At the ML-r²SCAN+rVV10 level, ordered Rb0.5Na0.5BaAl2Zn3Hg2 (P6/mmm) shows an interband contribution to ε_2 at 2 eV of 20.8.

According to ML-r²SCAN, Ce(SbO4)F (Pnma) has a maximum polar LO phonon wavenumber of 830 cm^-1.

At the ML-r²SCAN level, zircon-type TbAsO4 (300 K) shows an upper cut-off frequency enclosing 50% of the integrated spectral thermal conductivity κ(ω) of 65.7 cm^-1.

According to ML-DD-RSH-CAM, S incorporated on the N sublattice in MgB9N (R-3m) (remark: further charges may be stable) has an E_CBM - E(+/0) of 0.07 eV.

According to ML-r²SCAN, ordered Ba0.5Sr0.5Hf0.5Zr0.5O3 (P2_1) has a phonon band centre of 285 cm^-1.

According to ML-r²SCAN, K2Rb4Sr3F12 (Pnma) has an averaged LO-phonon energy E_LO of 31.9 meV.

According to ML-r²SCAN, SW3Mo4 (Pmmm) has a plasma frequency along the direction where it is highest of 5.71 eV.

According to ML-r²SCAN, Y2CrRh3Ge4 (Cmmm) has a ratio of absorption cross-section to particle volume for a small sphere suspended in water at wavelengths of 700 to 1350 nm of 5.92 μm²/μm³.